Output of a DFT surrogate for possibly hypothetical materials:

In0.6875Ga0.3125As/In0.125Ga0.875As0.125Sb0.875 on GaAs(001); ML-HSE06 + SOC (remark: this method failed a lab check); electron barrier from the first layer into the second: 0.6 eV
ordered SrSe$_{0.8}$S$_{0.2}$ (space group Immm), arsenic incorporated on the selenium sublattice (AsSe); ML-r2SCAN+rVV10 with HSE06 band edges (remark: further charges may be stable); transition level above valence band (0/-1): 1.3 eV
yttrium tantalate (space group P2/c), vacancy-mediated yttrium self-diffusion, ion charge: 3, path: the easiest; ML-r2SCAN on a learned potential's paths; migration barrier: 2.6 eV
Zr2SeS (space group P42/n); ML-HSE06; predicted band gap: 0.0 eV
gadolinium metaborate (space group R$\bar{3}$c), (11$\bar{2}$0)-oriented surface; ML-r2SCAN+rVV10; surface energy: 0.7 J/m2
Ti$_{6}$P$_{7}$Al (space group R$\bar{3}$), (02$\bar{2}$1)-oriented surface; ML-r2SCAN; work function: 4.4 eV
orthorhombic C3H4AgN3(001) slab (space group Pna2_1, orthorhombic); ML-r2SCAN; ionization potential: 5.6 eV
monoclinic VFeAs2(201) slab (space group P2_1/m, monoclinic); ML-r2SCAN+rVV10; surface energy: 1.4 J/m2